# Approximate values from a learned model for materials that may not exist

In2GeS (I-42d) was studied in ML-r2SCAN+rVV10, where its average lattice thermal conductivity κL at room temperature without isotope scattering (Boltzmann transport equation, r2SCAN) equals 8.0 W/mK.
RbNa2LiI4 (Cm) (at 300 K) was studied in ML-r2SCAN+rVV10, where its isotopically pure lattice thermal conductivity equals 0.42 W/mK.
Within ML-r2SCAN, Ru3IrHgSb9Te3 (R3) (temperature: 300) is found to have an average lattice thermal conductivity κL at room temperature without isotope scattering (Boltzmann transport equation, r2SCAN) of 5.9 W/mK.
Within ML-r2SCAN, La2W3O12 (Ia-3d) (at 300 K) is found to have an isotopically pure lattice thermal conductivity of 1.47 W/mK.
Within ML-r2SCAN, LiMg2F5 (P21/c) is found to have an average lattice thermal conductivity κL at room temperature without isotope scattering (Boltzmann transport equation, r2SCAN) of 5.8 W/mK.
Within ML-r2SCAN, Mg2Ru(CN)6 (P-31m) (at 300 K) is found to have an isotopically pure lattice thermal conductivity of 4.1 W/mK.
Within ML-r2SCAN, BaLaAlHfO6 (R3) (at 300 K) is found to have an isotopically pure lattice thermal conductivity of 4.2 W/mK.
Hg2CdMgTe4 (I-42m) (temperature: 300) was studied in ML-r2SCAN+rVV10, where its average lattice thermal conductivity κL at room temperature without isotope scattering (Boltzmann transport equation, r2SCAN) equals 0.73 W/mK.
Within ML-r2SCAN, NiAl2S4 (P4122) (at 300 K) is found to have an isotopically pure lattice thermal conductivity of 13.3 W/mK.
Within ML-r2SCAN, Ba3Ca4O7 (Immm) is found to have an average lattice thermal conductivity κL at room temperature without isotope scattering (Boltzmann transport equation, r2SCAN) of 2.34 W/mK.
La21Gd3Y8O48 (Ia-3) (temperature: 300) was studied in ML-r2SCAN, where its average lattice thermal conductivity κL at room temperature without isotope scattering (Boltzmann transport equation, r2SCAN) equals 5.3 W/mK.
Within ML-r2SCAN+rVV10, MnGa2SeS3 (P1) (at 300 K) is found to have an isotopically pure lattice thermal conductivity of 9.3 W/mK.
RbNaTe (P4/nmm) (at 300 K) was studied in ML-r2SCAN+rVV10, where its isotopically pure lattice thermal conductivity equals 1.67 W/mK.
NdGdCuGe2O8 (R3m) (at 300 K) was studied in ML-r2SCAN, where its isotopically pure lattice thermal conductivity equals 3.8 W/mK.
Fr2AgSbI6 (P42/m) (at 300 K) was studied in ML-r2SCAN+rVV10, where its isotopically pure lattice thermal conductivity equals 0.295 W/mK.
KSb2O4(VO4) (C2/c) was studied in ML-r2SCAN, where its average lattice thermal conductivity κL at room temperature without isotope scattering (Boltzmann transport equation, r2SCAN) equals 1.78 W/mK.
Within ML-r2SCAN, CaGeAs2 (I-42d) is found to have an average lattice thermal conductivity κL at room temperature without isotope scattering (Boltzmann transport equation, r2SCAN) of 0.95 W/mK.
BiCaO(PO4) (P21/c) (at 300 K) was studied in ML-r2SCAN+U, where its isotopically pure lattice thermal conductivity equals 2.04 W/mK.
K2Nb2Ni3O9 (Pmm2) (at 300 K) was studied in ML-r2SCAN+U, where its isotopically pure lattice thermal conductivity equals 4.0 W/mK.
TaSbO5 (Pm) (at 300 K) was studied in ML-r2SCAN+rVV10, where its isotopically pure lattice thermal conductivity equals 11.5 W/mK.
Within ML-r2SCAN+rVV10, BaAl4Se7 (Pmn21) (at 300 K) is found to have an isotopically pure lattice thermal conductivity of 0.71 W/mK.
Ni2As2O7 (P2/c) (at 300 K) was studied in ML-r2SCAN+U, where its isotopically pure lattice thermal conductivity equals 5.9 W/mK.
sulfur trioxide (P212121) (temperature: 300) was studied in ML-r2SCAN, where its average lattice thermal conductivity κL at room temperature without isotope scattering (Boltzmann transport equation, r2SCAN) equals 1.91 W/mK.
Within ML-r2SCAN, BeGa2GeN4 (Pmn21) is found to have an average lattice thermal conductivity κL at room temperature without isotope scattering (Boltzmann transport equation, r2SCAN) of 76 W/mK.
Within ML-r2SCAN, Gd3YIr2O10 (C2/m) (at 300 K) is found to have an isotopically pure lattice thermal conductivity of 6.5 W/mK.
Within ML-r2SCAN, Cs4Hg3Zn3Ge2Se12 (C2/c) (temperature: 300) is found to have an average lattice thermal conductivity κL at room temperature without isotope scattering (Boltzmann transport equation, r2SCAN) of 0.301 W/mK.
Ba2TbTaO6 (I-4) (at 300 K) was studied in ML-r2SCAN, where its isotopically pure lattice thermal conductivity equals 2.08 W/mK.
Within ML-r2SCAN+rVV10, BaCdTe2 (I-42d) (at 300 K) is found to have an isotopically pure lattice thermal conductivity of 0.42 W/mK.
Within ML-r2SCAN, Sr2HoAlO5 (Cmc21) (at 300 K) is found to have an isotopically pure lattice thermal conductivity of 4.4 W/mK.
Within ML-r2SCAN, cadmium selenide (F-43m) is found to have an average lattice thermal conductivity κL at room temperature without isotope scattering (Boltzmann transport equation, r2SCAN) of 7.9 W/mK.
Within ML-r2SCAN, Dy2Si7C5N4F2 (Cmc21) (temperature: 300) is found to have an average lattice thermal conductivity κL at room temperature without isotope scattering (Boltzmann transport equation, r2SCAN) of 10.6 W/mK.
V2ZnFe3Pt2O12 (P6/mmm) (at 300 K) was studied in ML-r2SCAN+U, where its isotopically pure lattice thermal conductivity equals 6.6 W/mK.